Surrogate-model predictions

phase III KNO₃(112̄0) with a tetragonal CuGaSe₂(101) overlayer | estimated r²SCAN+rVV10 | work of separation: 0.35 J/m²
TaN-terminated TaN(112̄1) (ε-TaN structure) covered by Pb(111) | estimated r²SCAN+rVV10 (remark: this method has passed no lab check, and failed one on pairs that react) | work of separation: 1.62 J/m²
Fd-3m YNi2(100) on P4/nmm BaHBr(001) | estimated r²SCAN+rVV10 (remark: this method failed a lab check: work of separation) | work of separation: 0.55 J/m²
Ti₅Si₃(101̄0) (Mn5Si3 structure) covered by Sn(100) | estimated r²SCAN+rVV10 (remark: this method has passed no lab check, and failed one on pairs that react) | work of separation: 1.97 J/m²
F-43m BP(111)A on R-3m B6As(0001) | estimated r²SCAN+rVV10 | work of separation: 4.15 J/m²
P6/mmm LaCu2(10-11) on P63/mmc Ti(0001) | estimated r²SCAN+rVV10 | work of separation: 2.93 J/m²
orthorhombic RuSb₂(010) with a cubic FeNi₃(100) overlayer | estimated r²SCAN+rVV10 (remark: this method failed a lab check: work of separation) | work of separation: 2.48 J/m²
cubic BaMoO₃(111) with a hexagonal Pd₂Si(112̄1) overlayer | estimated r²SCAN+rVV10 | work of separation: 2.76 J/m²